Estimates, from a fitted model

For each compound: ML-estimated band gap [electron volts]; ML-estimated melting point [kelvin]; ML-estimated characteristic Debye temperature [K]
CaY$_2$O$_4$: 5.65, 2431, 493
Cr$_{0.97}$Mo$_{0.03}$Bi$_8$O$_{15}$: 2.54, 1147, 230
Ru6Br13Cl: 1.47, 690, 150
Cs$_5$PbCl$_7$: 4.53, 849, 123
V0.1As0.9Se2: 1.38, 635, 161
CeZnTeO: 1.71, 1696, 227
CsNaI$_2$: 5.41, 803, 122
Sr$_2$GeMoO$_6$: 1.12, 1873, 491
As$_3$O$_4$I: 3.03, 715, 218
Rb$_2$Cd$_3$(Sm$_4$O$_7$)$_4$: 4.44, 2087, 359
K$_{0.01}$Tl$_{0.99}$O: 1.59, 944, 163
Y$_2$ClBrO$_2$: 5.85, 1631, 294
Cd8B5S15F: 2.76, 1117, 236
CeCdGeSbAs$_2$: 0.57, 1134, 228
Si2Al0.97Ga0.03C0.44O0.44 (space group P63/mmc): 1.30, 1517, 619
OsSbS0.99O0.01: 1.04, 1653, 376
AsSe3Zn (space group C2/m): 1.75, 824, 197
La$_{0.68}$Sb$_{0.32}$Te$_2$Tl: 0.70, 1159, 153
Bi0.2Sb0.8S2 (space group C2/m): 1.38, 857, 209
LiCuBr$_3$: 2.02, 618, 153
CuZr$_{1.86}$S$_{3.9}$O$_{0.1}$: 1.18, 1644, 295
Na$_4$Mg(GeTe$_3$)$_2$: 1.64, 885, 174
HgTeCl: 2.17, 639, 132
Cd$_{0.98}$Ba$_{0.02}$S: 2.47, 1678, 213